crystal & space group & case & theory & remark & result \\
\hline
PdGa$_5$ in contact with BAs(110) & - & - & ML-DFT (r2SCAN) & - & interfacial energy σ 0.83 J/m^2 \\
CdP2 & P43212 & Ge on P's site & ML-r²SCAN with HSE06 band edges & further charges may be stable & (−1/0) defect level above the top of the valence band 0.78 eV \\
C$_{24}$H$_{24}$N$_{10}$O$_2$Pd & No. 2 & - & ML-r²SCAN+rVV10 & - & ΔE$_f$ -0.02 eV/atom \\
C$_{10}$H$_{16}$CdN$_2$O$_4$Se$_4$ & No. 2 & - & ML-r²SCAN and r²SCAN+rVV10 & - & static dielectric constant 4.95 \\
VTcB$_4$ (100) & No. 65 & - & ML-DFT (r2SCAN) & - & surface formation energy 3.07 J/m^2 \\
InAlTe$_5$ & No. 36 & - & ML-r²SCAN+rVV10 & - & predicted E$_{gap}$ 0.85 eV \\
TiAl(101)/SnO(001) interface & - & - & ML-r²SCAN+rVV10 with HSE06 band edges & - & electron barrier height -0.25 eV \\
Ca$_2$SnAs$_2$ & No. 14 & H$_{i}$ & ML-DD-RSH-CAM & further charges may be stable & (0/+1) defect level above the top of the valence band 0.42 eV \\
Y$_2$Zn$_2$Hg$_3$Te$_4$S$_4$ & No. 5 & - & ML-r²SCAN and r²SCAN+rVV10 & - & high-frequency dielectric constant ε$_∞$ 8.1 \\
InAs$_{0.1875}$P$_{0.8125}$/ZnSe$_{0.4375}$Te$_{0.5625}$ heterojunction (substrate: GaAs(001)) & - & - & ML-HSE06 with spin–orbit coupling & this method failed a lab check & E$_c$(ZnSe$_{0.4375}$Te$_{0.5625}$) - E$_c$(InAs$_{0.1875}$P$_{0.8125}$) 0.77 eV \\
LuSnSbO$_6$ & No. 2 & - & ML-r²SCAN+U & - & predicted E$_{gap}$ 3.12 eV \\
Nb$_3$Ir in contact with GaAs(110) & - & - & ML-DFT (r2SCAN) & - & interfacial energy σ 0.98 J/m^2 \\
PdPt$_3$Sc$_4$O$_{14}$ & No. 12 & - & ML-hybrid DFT (HSE06) & - & predicted E$_{gap}$ 2.79 eV \\
Sn$_9$H$_{13}$N$_5$O$_5$ & No. 2 & - & ML-r²SCAN+rVV10 & - & hole effective mass 1.90 m_0 \\
Bi$_2$CdS$_4$ & No. 166 & - & ML-DFT (r2SCAN) & - & modulus of elasticity in shear 16.7 GPa \\
CaPd$_3$As$_2$ (111) & No. 12 & - & ML-DFT (r2SCAN) & - & E$_{vac}$ − E$_F$ 4.07 eV \\
LaSi/amorphous HfSiO$_4$ & - & - & ML-DFT (r2SCAN) & a learned potential made the glass; this method failed a lab check & effective work function 3.70 eV \\
Pr$_2$MgNi$_2$ & No. 127 & - & ML-DFT (r2SCAN) & - & modulus of elasticity in shear 23.7 GPa \\
CaSbAsO$_6$ (10$\bar{1}$2) & No. 163 & from the bulk band edges & ML-DFT (r2SCAN) & - & ionisation energy 8.09 eV \\
YB$_{12}$ in contact with 3C-SiC(001) & - & - & ML-r²SCAN with HSE06 band edges & this method failed a lab check & electron barrier height 0.48 eV \\
bilayer of OsOI$_2$ & - & - & ML-r²SCAN+rVV10 & this method failed a lab check & reversible work of separation per unit interface area 0.296 J/m^2 \\
CaAl$_2$O$_4$ & No. 146 & - & ML-r²SCAN+rVV10 & - & ΔE$_f$ -3.35 eV/atom \\
Ca(AsF$_6$)$_2$ & No. 49 & - & ML-DFT (r2SCAN) & - & high-frequency dielectric constant ε$_∞$ 1.92 \\
Ba$_4$YCdNi$_6$ & No. 115 & - & ML-DFT (r2SCAN) & - & predicted E$_{gap}$ 0.00 eV \\
Fe$_3$Ni$_2$Pd$_3$ & No. 47 & - & ML-DFT (PBEsol) & - & ρ(300 K) 3.12 μΩ-cm \\
Y$_2$C(0001) grown on WN(10$\bar{1}$0) & - & - & ML-r²SCAN+rVV10 & this method failed a lab check & work of separation (WoS) 3.27 J/m^2 \\
Ag$_2$CeO$_3$ & No. 15 & - & ML-DFT (r2SCAN) & - & hole effective mass 2.97 m_0 \\
a-Fe-Ni-Zr (34 at.% Ni and 9 at.% Zr, balance Fe) & - & - & ML-DFT (r2SCAN) & a learned potential made the glass & per-atom formation energy 0.01 eV/atom \\
MnCo (111) & No. 221 & - & ML-DFT (r2SCAN) & - & E$_{vac}$ − E$_F$ 4.00 eV \\
W$_3$MoSe$_8$ & No. 187 & - & ML-r²SCAN+rVV10 & - & modulus of elasticity in shear 37.0 GPa \\
V$_3$Be/amorphous HfSiO$_4$ & - & - & ML-DFT (r2SCAN) & a learned potential made the glass & work of adhesion W$_{ad}$ for rigid separation 2.26 J/m^2 \\
GaAs$_{0.75}$P$_{0.25}$/GaAs$_{0.125}$P$_{0.875}$ heterojunction (substrate: InP(001)) & - & - & ML-HSE06 with spin–orbit coupling & this method failed a lab check & E$_c$(GaAs$_{0.125}$P$_{0.875}$) - E$_c$(GaAs$_{0.75}$P$_{0.25}$) 0.04 eV \\